Estimated by a model fitted to DFT

With ML-predicted r²SCAN+rVV10, we obtain for Fm-3m Ag(110) on Pm-3m NbIr3(111) a work of separation of 2.78 J m⁻².
Calculations on Nb₃Al₂C(100) on a Sr₄P₂O(001) substrate with ML-predicted r²SCAN+rVV10 (remark: this method failed a lab check: work of separation) yield a work of separation of 1.93 J m⁻².
Calculations on rutile-structured GeO₂(100) covered by Ir(111) with ML-predicted r²SCAN+rVV10 (remark: this method failed a lab check: a work of adhesion's change between two substrates) yield a work of separation of 1.01 J m⁻².
Calculations on I41/amd HfSiO4(110) on C2/c GdNbO4(010) with ML-predicted r²SCAN+rVV10 yield a work of separation of 1.03 J m⁻².
Calculations on SrPd₂(100) on a Sb₂Te(0001) substrate with ML-predicted r²SCAN+rVV10 yield a work of separation of 1.51 J m⁻².
With ML-predicted r²SCAN+rVV10, we obtain for tetragonal YSi₂(103) on a Ta₂O₅(110) substrate (remark: this method failed a lab check: work of separation) a work of separation of 1.1 J m⁻².
With ML-predicted r²SCAN+rVV10, we obtain for HfGeO₄(001) covered by Os(0001) (remark: this method failed a lab check: a work of adhesion's change between two substrates) a work of separation of 1.74 J m⁻².
With ML-predicted r²SCAN+rVV10, we obtain for HfSi₂(001) on a Ba₄As₂O(001) substrate (remark: this method failed a lab check: work of separation) a work of separation of 0.92 J m⁻².
Calculations on PdCoO₂(011̄2) covered by Ni(111) with ML-predicted r²SCAN+rVV10 (remark: this method has passed no lab check, and failed one on pairs that react) yield a work of separation of 2.67 J m⁻².
Calculations on Pnma PtGe(101) on P63/mmc MnSb(10-10) with ML-predicted r²SCAN+rVV10 yield a work of separation of 1.69 J m⁻².
With ML-predicted r²SCAN+rVV10, we obtain for SiO₂(001) (P4₁2₁2) on a MgI₂(0001) substrate a work of separation of 0.22 J m⁻².
Calculations on Ni₃Si(111) on a WSi₂(101) substrate with ML-predicted r²SCAN+rVV10 yield a work of separation of 3.99 J m⁻².
Calculations on SrPd₅(0001) on a Rh(110) substrate with ML-predicted r²SCAN+rVV10 yield a work of separation of 3.94 J m⁻².
With ML-predicted r²SCAN+rVV10, we obtain for NdPt₂(110) on a Tc(0001) substrate a work of separation of 3.58 J m⁻².
Calculations on InS(100) on a Bi₂OS₂(001) substrate with ML-predicted r²SCAN+rVV10 yield a work of separation of 0.33 J m⁻².
Calculations on BiOCl(001) on a BeTe(100) substrate with ML-predicted r²SCAN+rVV10 yield a work of separation of 0.66 J m⁻².
Calculations on ScPt₃(110) on a PdGa(110) substrate with ML-predicted r²SCAN+rVV10 yield a work of separation of 4.1 J m⁻².
Calculations on HfB₂(101̄1) on a Bi(011̄2) substrate with ML-predicted r²SCAN+rVV10 yield a work of separation of 1.76 J m⁻².
With ML-predicted r²SCAN+rVV10, we obtain for TiAl(110) on a SmRh(100) substrate a work of separation of 4.05 J m⁻².
With ML-predicted r²SCAN+rVV10, we obtain for Fm-3m Ag(111) on Pm-3m HoHg(111) a work of separation of 2 J m⁻².
With ML-predicted r²SCAN+rVV10, we obtain for Pnma SrHfO3(010) on Cmc21 SrBi2Ta2O9(100) a work of separation of 1.96 J m⁻².
Calculations on AlGaN₂(110) [wurtzite (10-10)] on a K₂PtCl₄(111) substrate with ML-predicted r²SCAN+rVV10 yield a work of separation of 0.57 J m⁻².
With ML-predicted r²SCAN+rVV10, we obtain for Hf₃AlN(001) on a CuSe₂(010) substrate a work of separation of 3.04 J m⁻².
With ML-predicted r²SCAN+rVV10, we obtain for P63mc ZnO(10-10) on I4/mcm BaTe2(112) a work of separation of 0.9 J m⁻².